Task: estimate the ML-hybrid DFT (HSE06) result for hexagonal NH4Al(HPO3)2 in P63mc, No. 186.
Answer: estimated band gap 7.30 eV

Task: estimate the ML-HSEsol result for PdTeS4 in P2/c.
Answer: estimated band gap 0.83 eV

Task: estimate the ML-hybrid DFT (HSE06) result for rhombohedral RaB2O4 in R-3c, No. 167.
Answer: estimated band gap 5.89 eV

Task: estimate the ML-HSE06+D3 result for rhombohedral Ca4CdS5 in R3m, No. 160.
Answer: estimated band gap 3.17 eV

Task: estimate the ML-hybrid DFT (HSE06) result for orthorhombic NaY3PdPt2O10 in Cmmm, No. 65.
Answer: estimated band gap 2.66 eV

Q: What does ML-hybrid DFT (HSE06) give for Cs11GaSn2H15Au3 in P2/c?
A: The estimated band gap is 1.83 eV.

Q: What does ML-hybrid DFT (HSE06) give for monoclinic CsCeSb2O6 in P21/c, No. 14?
A: The estimated band gap is 2.27 eV.

Q: What does ML-GW (G0W0 from r2SCAN) give for monoclinic DyTeOF7 in Cc, No. 9 (remark: 4f levels left out)?
A: The estimated band gap is 8.05 eV.

Q: What does ML-hybrid DFT (HSE06) give for LuPdF5 in C2/c?
A: The estimated band gap is 3.34 eV.

Task: estimate the ML-HSEsol result for orthorhombic TlAuS in Ccc2, No. 37.
Answer: estimated band gap 1.10 eV

Task: estimate the ML-hybrid DFT (HSE06) result for C12H10ClFN2O2 in P-1.
Answer: estimated band gap 3.67 eV

Q: What does ML-hybrid DFT (HSE06) give for rhombohedral LiPO3 (lithium metaphosphate) in R-3, No. 148?
A: The estimated band gap is 8.32 eV.

Task: estimate the ML-hybrid DFT (HSE06) result for cubic dysprosium oxide (remark: 4f levels left out).
Answer: estimated band gap 5.49 eV

Q: What does ML-hybrid DFT (HSE06) give for triclinic Ge7WTe16 in P-1, No. 2?
A: The estimated band gap is 0.30 eV.

Task: estimate the ML-hybrid DFT (HSE06) result for Hf2TiO3N2 in Cmc21.
Answer: estimated band gap 3.60 eV

Task: estimate the ML-GW (G0W0 from r2SCAN) result for Ca4Si3Hg6Te14Se2 in I-4.
Answer: estimated band gap 1.86 eV